Output of a DFT surrogate for real and hypothetical materials (not first-principles results)

Calculations on a substitutional Cs impurity at the P site in CdGa4P4S (No. 160) with ML-DD-RSH-CAM (remark: further charges may be stable) yield a transition level above valence band (0/-1) of 1.52 eV. With ML-HSE06, we obtain for a substitutional Li impurity at the Zn site in Zn4TeS3 (No. 121) (remark: further charges may be stable) a transition level above valence band (0/-1) of 0.17 eV.